Estimates, from a fitted model

For each compound: ML-estimated shear modulus [GPa]; ML-estimated melting temperature [K]; ML-estimated coefficient of thermal conductivity [W/(m K)]
Ti3Si0.56Ge0.44C2, 130 2451 31.7
Ho2TeO6, 67 2253 3.59
Mo5GeB2 [I4/mcm, No. 140], 140 2363 21.8
Al0.8Co6.27Ni0.05W0.88, 100 1539 19.8
Ho2Os4MoO14 [P-1], 70 1655 3.97
Fe2.925Ca0.081Li0.069Ce0.038Al1.862Si3O12, 90 1727 4.27
NiRh3 [Pm-3m, No. 221], 120 1854 94
Si2P2O, 33 1530 11.2
AlHSi3O8, 40 1325 3.10
CoNiGe [Cmcm, No. 63], 65 1242 13.3
Sr5P4O15, 43 1843 1.85
Y0.084Fe0.028Sn0.885O0.0018, 21 699 13.1
Nb5Al, 52 1952 12.0
V6SiPtC4, 120 2225 14.3
Ni2Sn1.43Zr1.57, 68 1662 10.6
Cr2N3Ta2, 180 2338 21.8